ML estimates (not simulated directly):

## Ba$_{4}$Al$_{6}$O$_{12}$Se [I-43m, no. 217]
ML-r²SCAN results
shear modulus G: 37.4 GPa

## Mn2ZnFe3Co6Si4 [C2/m], (100) surface
ML-r²SCAN results
E$_{surf}$: 2.15 J m-2

## Ca$_{2}$H$_{3}$I [P-3m1, no. 164]
ML-r²SCAN results
heat of formation: -0.94 eV per atom

## interface of Si$_{0.65625}$Ge$_{0.3125}$Sn$_{0.03125}$ with Sn$_{0.09375}$Ge$_{0.90625}$ on a (110) Si$_{0.03125}$Ge$_{0.96875}$ substrate
ML-HSE06+SOC results
remark: this method failed a lab check
conduction band offset ΔE$_{c}$ (positive if lower in Si$_{0.65625}$Ge$_{0.3125}$Sn$_{0.03125}$): 0.08 eV

## KLi$_{4}$AsTe$_{4}$ [P2$_{1}$, no. 4], neutral V$_{\mathrm{Li}}$ defect, Li-rich chemical potentials
ML-r²SCAN results
ΔE$_{f}$: 2.46 eV

## HfZrC2 [R-3m], (10-14) surface
an ML model of the study of adsorption in HSE06 (starting from r2SCAN's structures) results
E$_{ad}$ of S using HSE06: -1.27 eV

## indium oxide (01−12) (corundum structure) with a rhenium (0001) overlayer
ML-r2SCAN+rVV10 with HSE06 band edges results
electron barrier height: -0.33 eV

## single-layer tin monoxide on an aluminum (110) electrode
ML-r2SCAN+rVV10 results
unrelaxed separation energy per unit area: 0.63 J m-2

## SrB$_{2}$Se$_{4}$ [Cccm, no. 66]
ML-r²SCAN results
predicted band gap: 2.00 eV

## BeSn4PdAu [R-3m]
ML-r²SCAN results
Drude plasma energy ħΩ_p: 5.88 eV

## potassium chloride (110) (rock salt type) with a cadmium (0001) overlayer
ML-r2SCAN+rVV10 with HSE06 band edges results
electron barrier height: 2.63 eV

## glassy In$_{31.7}$Ge$_{4.2}$Si$_{2.7}$O$_{61.4}$
ML-r²SCAN results
remark: a learned potential made the glass
static dielectric constant ε$_{0}$: 14.6